- NaSr₂SiO₄F [P2₁/m]: ML-r2SCAN meta-GGA isochoric specific heat at 298 K 0.568 J/(g K)
- Rb₂TlNiBr₆ [P3̄m1]: ML-r²SCAN+U+rVV10 isochoric specific heat at 298 K 0.267 J/(g K)
- Ca₄MnTiO₈ [Cmmm]: ML-r²SCAN+U isochoric specific heat at 298 K 0.700 J/(g K)
- CaPtSeO6 [Pnma]: ML-r2SCAN meta-GGA isochoric specific heat at 298 K 0.392 J/(g K)
- Si₂₄OSe₄₇ [P1]: ML-r2SCAN meta-GGA isochoric specific heat at 298 K 0.362 J/(g K)
- In2AlRhO6 [R3]: ML-r²SCAN+U isochoric specific heat at 298 K 0.408 J/(g K)
- Be3B7O13I [F-43c]: ML-r²SCAN+U isochoric specific heat at 298 K 0.644 J/(g K)
- SrCaMnPtO₅ [C2]: ML-r²SCAN+U isochoric specific heat at 298 K 0.403 J/(g K)
- NaMgO4 [C2/c]: ML-r2SCAN meta-GGA isochoric specific heat at 298 K 1.09 J/(g K)
- Au4Se2S6 [C2/m]: ML-r2SCAN meta-GGA isochoric specific heat at 298 K 0.237 J/(g K)
- Sr₄SbBr₅ [Immm]: ML-r²SCAN+rVV10 isochoric specific heat at 298 K 0.283 J/(g K)
- LaCu₂Pd₂ [I4/mmm]: ML-r2SCAN meta-GGA isochoric specific heat at 298 K 0.253 J/(g K)